# A fitted model's guesses for real and hypothetical materials (not first-principles results)

[ML-DFT-r2SCAN] Hf6Nb2Mn11 in No. 187: ν = 0.18
[ML-DFT-r2SCAN] Sr2Ir4InGa3 in P-4m2: ν = 0.35
[ML-DFT-r2SCAN] O7Au in No. 139: ν = 0.31
[ML-DFT-r2SCAN] Mn3PtN in No. 221: ν = 0.25
[ML-r²SCAN+U] Cr2Mo4O9 in No. 147: ν = 0.32
[ML-DFT-r2SCAN] La2TiZnP2O2 in No. 115: ν = 0.28
[ML-DFT-r2SCAN] SiMgAgSn in No. 47: ν = 0.36
[ML-r²SCAN+U] CeNdMn3O9 in No. 2: ν = 0.30
[ML-DFT-r2SCAN] Sr6Mg2Ta in No. 69: ν = 0.25
[ML-DFT-r2SCAN] La3CrGaN3 in Cccm: ν = 0.26
[ML-DFT-r2SCAN] Pt5S2 in C2/c: ν = 0.38
[ML-DFT-r2SCAN] MnPd10 in No. 12: ν = 0.35
[ML-DFT-r2SCAN] ZrIr4Ge6 in No. 74: ν = 0.32
[ML-r²SCAN+U] SrBiFeAsO6 in No. 1: ν = 0.32
[ML-DFT-r2SCAN] Ni3TiS4 in No. 215: ν = 0.29
[ML-DFT-r2SCAN] NdZnRh in No. 15: ν = 0.36
[ML-DFT-r2SCAN] Sr3Mn(CV)3 in No. 176: ν = 0.27
[ML-DFT-r2SCAN] CaNb2Zn3 in No. 123: ν = 0.29
[ML-r²SCAN+rVV10] LaBi5 in No. 71: ν = 0.38
[ML-r²SCAN+rVV10] CaBi2Mo6AsSe9 in No. 225: ν = 0.32
[ML-r²SCAN+U] BeCu14NiO16 in No. 157: ν = 0.38
[ML-DFT-r2SCAN] Ba3Cr3In2Sn2SbC in No. 129: ν = 0.25
[ML-DFT-r2SCAN] Y2FeAl4Sn2 in No. 139: ν = 0.23
[ML-DFT-r2SCAN] Zr3ZnGa3 in No. 12: ν = 0.24
[ML-DFT-r2SCAN] Y6Ge2O in No. 225: ν = 0.28
[ML-DFT-r2SCAN] Sc2NiSi2 in P4/mbm: ν = 0.22
[ML-DFT-r2SCAN] MnFe2AuO in P4/mmm: ν = 0.34
[ML-DFT-r2SCAN] ClMn2SiC in No. 63: ν = 0.24
[ML-DFT-r2SCAN] La2NiRu4Si3 in No. 115: ν = 0.32
[ML-DFT-r2SCAN] TlAl5 in No. 51: ν = 0.36
[ML-DFT-r2SCAN] Zr4TcZn3 in No. 123: ν = 0.31
[ML-DFT-r2SCAN] barium thioaluminate in No. 173: ν = 0.28